Surrogate-model predictions

ML-estimated HSE06 predicts that the complex formed by the Na interstitial and substitutional Ag on the Al site (Na_i–Ag_Al) in sapphire (aluminium oxide) has a binding energy Eb for EF at the VBM (positive if bound) of -0.11 eV.
ML-HSE06 gives the complex formed by substitutional Nb on the W site and substitutional Be on the W site (NbW–BeW) in tungstenite (tungsten disulphide) (space group P63/mmc) a binding energy Eb for Be_W^{0} + Nb_W^{-} ⇌ (Be_W-Nb_W)^{-} (positive if bound) of 0.25 eV.
surrogate HSE06 gives the complex formed by substitutional Sr on the Hf site and substitutional Ag on the Hf site (SrHf–AgHf) in monoclinic hafnium dioxide a binding energy Eb for Ag_Hf^{2-} + Sr_Hf^{2-} ⇌ (Ag_Hf-Sr_Hf)^{4-} (positive if bound) of -0.27 eV.
estimated HSE06 predicts that the complex formed by the Co interstitial and substitutional Ba on the B site (Co_i–Ba_B) in boron nitride (space group F-43m) has a binding energy Eb for Ba_B^{0} + Co_i^{2+} ⇌ (Ba_B-Co_i)^{2+} (positive if bound) of 1.36 eV.
surrogate HSE06 predicts that the complex formed by a Si-on-C antisite defect and substitutional Ba on the Si site (SiC–BaSi) in 4H-silicon carbide (space group P63mc) has a binding energy Eb for Ba_Si^{2-} + Si_C^{0} ⇌ (Ba_Si-Si_C)^{2-} (positive if bound) of 0.07 eV.
surrogate r2SCAN gives Va_O-mediated Cl_O diffusion in hexagonal lanthanum(III) oxide (space group P-3m1) (q=+3) a migration barrier of 1.36 eV.
estimated HSE06 gives the complex formed by substitutional P on the N site and substitutional As on the Al site (PN–AsAl) in 2H-aluminum nitride (remark: shallow levels aren't counted) a donor ionization energy (0/+) of 2.47 eV.
ML-estimated HSE06 gives the complex formed by the Cu interstitial and substitutional Cl on the O site (Cu_i–Cl_O) in β-gallia (space group C2/m) a binding energy Eb for EF at the CBM (positive if bound) of 0.74 eV.
estimated r2SCAN gives Va_O-mediated P_O diffusion in zircon-type hafnium orthosilicate (space group I41/amd) (q=-1) a migration barrier of 3.99 eV.
surrogate HSE06 predicts that Ca on Si's site next to interstitial Cu in alpha-quartz SiO2 (space group P3221) has a binding energy Eb for Ca_Si^{0} + Cu_i^{2+} ⇌ (Ca_Si-Cu_i)^{2+} (positive if bound) of 1.98 eV.
ML-estimated r2SCAN gives C_i diffusion in zincblende cadmium telluride (space group F-43m) (q=-2) a migration barrier of 0.86 eV.
estimated HSE06 predicts that the complex formed by substitutional In on the Ti site and substitutional C on the O site (InTi–CO) in antiferrodistortive strontium titanium oxide (remark: shallow levels aren't counted) has a transition level ε(3+/5+) measured down from the CBM of 1.45 eV.
ML-estimated HSE06 predicts that the complex formed by the vanadium interstitial and the H interstitial in hexagonal gallium(III) nitride has a binding energy Eb for H_i^{+} + vanadium_i^{2+} ⇌ (H_i-vanadium_i)^{3+} (positive if bound) of -0.58 eV.
estimated HSE06 predicts that the complex formed by the H interstitial and a Ga-on-Zn antisite defect (H_i–Ga_Zn) in IGZO (space group P2/m) (alloy with ordered site occupancy) has a binding energy Eb for Ga_Zn^{+} + H_i^{+} ⇌ (Ga_Zn-H_i)^{2+} (positive if bound) of -0.49 eV.
ML-predicted r2SCAN gives Ga_i diffusion in zincblende zinc telluride (space group F-43m) (q=-1) a migration barrier of 0.83 eV.
surrogate HSE06 gives the complex formed by substitutional Mg on the Ti site and substitutional Be on the Ti site (MgTi–BeTi) in anatase titania (space group I41/amd) a binding energy Eb for EF at midgap (positive if bound) of -0.28 eV.
ML-estimated HSE06 predicts that the complex formed by substitutional Ti on the Zr site and substitutional Nb on the Zr site (TiZr–NbZr) in monoclinic zirconium oxide has a binding energy Eb for neutral pair from neutral constituents (positive if bound) of 0.36 eV.
estimated r2SCAN predicts that Ta_i diffusion in zincblende zinc(II) selenide (space group F-43m) (q=+1) has a migration barrier of 1.16 eV.
estimated HSE06 predicts that the complex formed by the C self-interstitial and substitutional In (C_i–In_C) in carbon (space group Fd-3m) has a binding energy Eb for EF at midgap (positive if bound) of 2.05 eV.
estimated HSE06 gives the complex formed by substitutional Zr on the Al site and substitutional Ba on the Al site (ZrAl–BaAl) in rhombohedral lanthanum aluminum oxide (space group R-3c) a binding energy Eb for EF at the CBM (positive if bound) of 0.23 eV.
surrogate HSE06 gives interstitial vanadium diffusion in bulk 2H-tungsten diselenide (space group P63/mmc) (q=0) a migration barrier of 1.21 eV.
surrogate HSE06 predicts that Ga_i diffusion in wurtzite beryllia (space group P63mc) (q=+3) has a migration barrier of 1.66 eV.
estimated HSE06 predicts that the complex formed by the H interstitial and substitutional Ca on the Zn site (H_i–Ca_Zn) in zincblende zinc(II) sulfide (space group F-43m) (remark: shallow levels aren't counted) has a transition level ε(-/+) measured from the VBM of 2.22 eV.
estimated HSE06 predicts that La on Sn's site next to N on O's site in alpha-SnO (space group P4/nmm) has a binding energy Eb for La_Sn^{+} + N_O^{-} ⇌ (La_Sn-N_O)^{0} (positive if bound) of 0.36 eV.
surrogate HSE06 gives the complex formed by substitutional Sn on the In site and substitutional Ca on the In site (SnIn–CaIn) in bixbyite indium sesquioxide (space group Ia-3) (remark: shallow levels aren't counted) a transition level ε(0/+) measured from the VBM of 0.36 eV.
ML-HSE06 gives the complex formed by the vanadium interstitial and the O self-interstitial in rutile stannic oxide a binding energy Eb for O_i^{0} + vanadium_i^{3+} ⇌ (O_i-vanadium_i)^{3+} (positive if bound) of 0.7 eV.
ML-estimated HSE06 predicts that C on O's site next to Lu on Zr's site in HfZrO4 (space group Pc) (an ordered alloy) has a binding energy Eb for neutral pair from neutral constituents (positive if bound) of 2.8 eV.
ML-estimated HSE06 predicts that the complex formed by substitutional Ti on the Mo site and substitutional Fe on the Mo site (TiMo–FeMo) in molybdenite (molybdenum(IV) sulfide) (space group P63/mmc) has a binding energy Eb for Fe_Mo^{0} + Ti_Mo^{2-} ⇌ (Fe_Mo-Ti_Mo)^{2-} (positive if bound) of -0.16 eV.
estimated HSE06 predicts that the complex formed by the Cr interstitial and the C interstitial (Cr_i–C_i) in zincblende Si0.5Ge0.5 (space group F-43m) (alloy with ordered site occupancy) (remark: shallow levels aren't counted) has an acceptor ionization energy (-/0) of 1.05 eV.
ML-predicted HSE06 gives the complex formed by the Mn interstitial and substitutional Sb (Mn_i–Sb_Ge) in germanium-I a binding energy Eb for Sb_Ge^{+} + Mn_i^{0} ⇌ (Sb_Ge-Mn_i)^{+} (positive if bound) of 0.1 eV.
ML-HSE06 gives the complex formed by the F interstitial and substitutional Be (F_i–Be_Si) in diamond cubic silicon (space group Fd-3m) a binding energy Eb for Be_Si^{2-} + F_i^{+} ⇌ (Be_Si-F_i)^{-} (positive if bound) of 1.65 eV.
surrogate r2SCAN predicts that Pd_i diffusion in zincblende gallium(III) arsenide (space group F-43m) (q=0) has a migration barrier of 0.33 eV.